Approximate values from a learned model:

ML-r2SCAN+rVV10 predicts that C10H12MnN2O6 (C2/c) has a hole effective mass m$_p$* of 24.9 mₑ.

ML-HSE06 + SOC predicts that a Zn$_x$Cd$_{1-x}$S (x = 0.5625)/In$_{0.25}$Al$_{0.75}$As$_{0.3125}$P$_{0.6875}$ heterostructure, (110) orientation, at the in-plane lattice constant of Ge (remark: this method failed a lab check) has a conduction band offset E$_c$(In$_{0.25}$Al$_{0.75}$As$_{0.3125}$P$_{0.6875}$) − E$_c$(Zn$_{0.5625}$Cd$_{0.4375}$S) of 0.41 eV.

ML-r2SCAN meta-GGA predicts that hexagonal Mg$_7$Al$_3$Ga$_9$Sb$_{21}$ (P$\bar{6}$m2) has a G-modulus of 20.9 GPa.

ML-r2SCAN meta-GGA gives monoclinic LaY$_2$VP$_2$O$_{12}$ (C2/m) (for T = 300 K) a k$_L$ (no isotope scattering) of 3.4 W/(m K).

ML-r2SCAN meta-GGA gives amorphous Si86La14 oxynitride with 52% N (remark: a learned potential made the glass) a low-frequency dielectric constant of 9.4.

ML-r2SCAN meta-GGA gives a dilute Bi impurity in face-centered cubic Au an enthalpy of solution from the pure element of 0.75 eV.

ML-r2SCAN meta-GGA predicts that rhombohedral Y$_2$AuZn$_3$ (R$\bar{3}$m) has a plasma frequency of 4.79 eV.

ML-r2SCAN+U gives orthorhombic NiCo$_2$O$_6$ (Cmce) a G-modulus of 49 GPa.